Surrogate-model predictions

{"compound": "C2/m CuAl(10-1)/Im-3m Ta(110) interface", "method": "surrogate r2SCAN+rVV10", "work per unit area to separate the interface into two free surfaces [J/m2]": 3.55}
{"compound": "R-3m CuInO2(11-20) on R-3m CsICl2(01-12)", "method": "surrogate r2SCAN+rVV10", "work per unit area to separate the interface into two free surfaces [J/m2]": 0.49}
{"compound": "Pm-3m Ti3AlN(100)/Fm-3m Cu(111) interface", "method": "surrogate r2SCAN+rVV10", "work per unit area to separate the interface into two free surfaces [J/m2]": 3.2}
{"compound": "La(111) on OsB2(210) (ruthenium diboride structure)", "method": "surrogate r2SCAN+rVV10", "remark": "this method has passed no lab check, and failed one on pairs that react", "reversible work per unit area to separate the interface into two free surfaces [J/m2]": 3.2}